Machine-learning estimates, not calculations

estimated hybrid DFT (HSE06) run on h-BN, pair made of H at an interstitial site and Y at the B position (Hᵢ–Y_B) finished: binding energy Eb (positive = bound) for neutral pair from neutral constituents = 1.83 eV
ML-estimated DFT (r2SCAN) run on TiO2 [P42/mnm], Fe migration by the vacancy mechanism, rutile, on Ti's site, paired with a vacancy of Ti, charge -5 finished: migration barrier = 1.73 eV
ML-predicted hybrid DFT (HSE06) run on bixbyite O₃Y₂ [Ia3̄, cubic], vacancy-mediated W diffusion on the Y sublattice, charge state -2 finished: migration barrier = 3.31 eV
ML-estimated hybrid DFT (HSE06) run on wurtzite GaN, pair made of interstitial Ga and Na at the Ga position (Gaᵢ–Na_Ga) finished: binding energy Eb (positive = bound) for (Na_Ga-Gaᵢ)⁺¹ from Na_Ga⁻² + Gaᵢ⁺³ = 4.83 eV
ML-hybrid DFT (HSE06) run on zinc-blende CdTe [F-43m], C on Cd's site next to N on Te's site (remark: shallow levels aren't counted) finished: charge-state transition level (+1/-1) referenced to the VBM = 1.12 eV
ML-estimated hybrid DFT (HSE06) run on cubic BAs [F-43m], In on B's site next to Y on B's site finished: binding energy Eb (positive = bound) for EF at the CBM = -0.08 eV
ML-predicted hybrid DFT (HSE06) run on β-CSi, pair made of Sc at the Si position and P at the Si position (Sc_Si–P_Si) finished: binding energy Eb (positive = bound) for (P_Si-Sc_Si)⁺¹ from P_Si⁺¹ + Sc_Si⁰ = 0.24 eV
surrogate hybrid DFT (HSE06) run on monoclinic ZrO2 [P21/c], Be on Zr's site next to F on O's site finished: binding energy Eb (positive = bound) for Fermi level at the host's own trapped hole's level = 0.19 eV
ML-DFT (r2SCAN) run on fcc Cu [Fm3̄m, cubic], vacancy-mediated Se diffusion on the Cu sublattice finished: migration barrier = 0.86 eV
surrogate hybrid DFT (HSE06) run on diamond cubic Si, pair made of Fe at an interstitial site and a Pd substitutional (Feᵢ–Pd_Si) finished: binding energy Eb (positive = bound) for (Pd_Si-Feᵢ)⁺¹ from Pd_Si⁰ + Feᵢ⁺¹ = 0.71 eV
ML-predicted hybrid DFT (HSE06) run on β-Ga₂O₃ [C2/m, monoclinic], Au diffusing interstitially, charge state -1 finished: migration barrier = 0.74 eV
ML-estimated hybrid DFT (HSE06) run on HfZrO4 [Pc], N on O's site next to Y on Zr's site, an ordered alloy (remark: shallow levels aren't counted) finished: charge-state transition level (+1/0) referenced to the VBM = 1.97 eV
estimated DFT (r2SCAN) run on In2O3 [Ia-3], P migration by the interstitial mechanism, bixbyite, charge +1 finished: migration barrier = 1.41 eV
estimated hybrid DFT (HSE06) run on alpha-quartz GeO₂ [P3₁21, trigonal], pair made of Se at the O position and Hf at the Ge position (Se_O–Hf_Ge) finished: binding energy Eb (positive = bound) for EF at the CBM = -0.15 eV
ML-hybrid DFT (HSE06) run on CuAu-type In₀.₅Ga₀.₅As, pair made of Na at an interstitial site and Be at the Ga position (Naᵢ–Be_Ga), ordered mixed crystal finished: binding energy Eb (positive = bound) for (Be_Ga-Naᵢ)⁰ from Be_Ga⁻¹ + Naᵢ⁺¹ = 0.33 eV
ML-hybrid DFT (HSE06) run on Ge-I, pair made of a S substitutional and a P substitutional (S_Ge–P_Ge) (remark: shallow levels aren't counted) finished: charge-state transition level (+1/-1) referenced to the VBM = 0.74 eV
surrogate hybrid DFT (HSE06) run on wurtzite OZn [P6₃mc, hexagonal], pair made of N at the O position and F at the O position (N_O–F_O) (remark: shallow levels aren't counted) finished: charge-state transition level (+4/+1) referenced to the VBM = 0.04 eV
surrogate hybrid DFT (HSE06) run on C [Fd3̄m, cubic], pair made of Ni at an interstitial site and interstitial C (Niᵢ–Cᵢ) (remark: shallow levels aren't counted) finished: charge-state transition level (0/-1) referenced to the VBM = 3.75 eV
ML-predicted hybrid DFT (HSE06) run on GaSb-I, pair made of Li at an interstitial site and C at the Ga position (Liᵢ–C_Ga) finished: binding energy Eb (positive = bound) for (C_Ga-Liᵢ)⁺² from C_Ga⁺¹ + Liᵢ⁺¹ = -0.14 eV
ML-predicted DFT (r2SCAN) run on bulk 2H-Se₂W [P6₃/mmc, hexagonal], Pd diffusing interstitially, charge state +2 finished: migration barrier = 1.05 eV
ML-hybrid DFT (HSE06) run on tetragonal SrTiO3 [I4/mcm], B on Sr's site next to interstitial Co (remark: shallow levels aren't counted) finished: charge-state transition level (+5/+4) under the CBM = 3.15 eV
ML-estimated hybrid DFT (HSE06) run on zinc blende SeZn, pair made of F at an interstitial site and Be at the Zn position (Fᵢ–Be_Zn) finished: binding energy Eb (positive = bound) for (Be_Zn-Fᵢ)⁺¹ from Be_Zn⁰ + Fᵢ⁺¹ = 0.32 eV
estimated hybrid DFT (HSE06) run on 2H-MoS2 [P63/mmc], Re on Mo's site next to interstitial K finished: binding energy Eb (positive = bound) for neutral pair from neutral constituents = -0.04 eV
ML-hybrid DFT (HSE06) run on zinc blende InP, pair made of S at the P position and Re at the In position (S_P–Re_In) finished: binding energy Eb (positive = bound) for EF at the VBM = -0.85 eV